Machine-learning estimates, not calculations

zinc-blende AlAs, nearest-neighbor pair of S on the As site and I substituting for As
functional: surrogate HSE06
binding energy evaluated at the valence band's top: -0.58 eV

ZnTe (F-43m), O_Te-H_i pair
functional: ML-estimated HSE06
binding energy for O_Te(0) + H_i(+1) → O_Te–H_i(+1): 0.9 eV

diamond-cubic Ge, strontium at a germanium site paired with an extra, interstitial potassium atom
functional: surrogate HSE06
binding energy, neutral complex from neutral partners: 1.05 eV

cubic In2O3, complex of Sn at a site normally held by In and P occupying one O site at nearest-neighbour separation
functional: ML-predicted HSE06
complex binding energy, P_O(-1) + Sn_In(+1) → P_O–Sn_In(0): 0.7 eV

SiGe, ordered as zinc blende (the real alloy is random), first-neighbour pair formed by the Mn_i defect and Zn occupying one Si site
functional: ML-HSE06
reaction energy gain for Zn_Si(-1) + Mn_i(+1) → Zn_Si–Mn_i(0): 1.48 eV

monoclinic ZrO2 (P21/c), complex of the oxygen vacancy and a manganese interstitial
functional: ML-HSE06
reaction energy gain for v_O(+2) + Mn_i(+2) → v_O–Mn_i(+4): -0.3 eV

zinc-blende CdTe (F-43m), nearest-neighbor pair of an Y_Cd substitution and substitutional Na on the Cd sublattice
functional: surrogate HSE06
fixed-charge binding energy (q = 0): 0.3 eV

β-Ga2O3, one C atom in place of a host Ga atom as a nearest neighbour of interstitial Cu
functional: ML-HSE06
binding energy for E_F pinned at the conduction band's bottom: 2.48 eV

zinc-blende InP, Co at an interstitial site and the Na_In substitutional defect side by side
functional: ML-HSE06
stabilization energy of the pair in Na_In(-1) + Co_i(+1) → Na_In–Co_i(0): 1.47 eV

alpha-BeO, C_O-Cu_i pair
functional: ML-predicted HSE06
binding energy for E_F pinned at the conduction band's bottom: 0.02 eV

β-Si3N4, substitutional Si on the N site paired with a single Y atom replacing Si at nearest-neighbour distance
functional: estimated HSE06
binding energy (positive if they attract) (Si_N(-1) + Y_Si(-1) → Si_N–Y_Si(-2)): -0.69 eV

B4 ZnO, Be_Zn-La_Zn pair
functional: surrogate HSE06
binding energy for E_F pinned at mid-gap: 0.31 eV